Machine-learning estimates, not calculations

ML-estimated HSE06 hybrid DFT run on α-quartz SiO2 (No. 154), Fe_{i}-As_{Si} pair (remark: shallow levels aren't counted) finished: (3+/2+) triple donor level above the valence band = 0.28 eV
ML-predicted HSE06 hybrid DFT run on rock-salt MgO, Cu_{i}-F_{O} pair (remark: shallow levels aren't counted) finished: (3+/2+) triple donor level above the valence band = 1.9 eV
ML-HSE06 hybrid DFT run on zinc-blende GaP (F-43m), Fe on Ga's site next to interstitial F (remark: shallow levels aren't counted) finished: (0/-) acceptor level above the valence band = 0.57 eV
surrogate HSE06 hybrid DFT run on alpha-Al2O3, Fe_{i}-N_{O} pair (remark: shallow levels aren't counted) finished: (+/0) donor level above the valence band = 4.28 eV
surrogate HSE06 hybrid DFT run on monoclinic ZrO2 (P21/c), Lu on Zr's site next to Ta on Zr's site (remark: shallow levels aren't counted) finished: (+/0) donor level above the valence band = 0.34 eV
ML-estimated HSE06 hybrid DFT run on anatase TiO2, Nb_{Ti}-B_{Ti} pair (remark: shallow levels aren't counted) finished: (+/0) donor level above the valence band = 0.85 eV
ML-HSE06 hybrid DFT run on 4H-SiC, F_{C}-Ag_{Si} pair (remark: shallow levels aren't counted) finished: (2+/+) double donor level above the valence band = 0.52 eV
ML-HSE06 hybrid DFT run on diamond cubic Si (No. 227), Mn_{i}-Co_{i} pair (remark: shallow levels aren't counted) finished: (2+/+) double donor level above the valence band = 0.56 eV
ML-predicted HSE06 hybrid DFT run on monoclinic HfO2, V_{Hf}-N_{O} pair (remark: shallow levels aren't counted) finished: (+/2-) transition level above the valence band = 2.68 eV
ML-estimated HSE06 hybrid DFT run on wurtzite ZnO (No. 186), complex of interstitial vanadium and Na at the Zn position (remark: shallow levels aren't counted) finished: (+/0) donor level above the valence band = 2.39 eV
ML-predicted HSE06 hybrid DFT run on wurtzite GaN (No. 186), Li_{i}-H_{i} pair (remark: shallow levels aren't counted) finished: (2+/0) transition level above the valence band = 2.21 eV
ML-HSE06 hybrid DFT run on diamond (C), Ga_{C}-Al_{C} pair (remark: shallow levels aren't counted) finished: (+/0) donor level above the valence band = 0.74 eV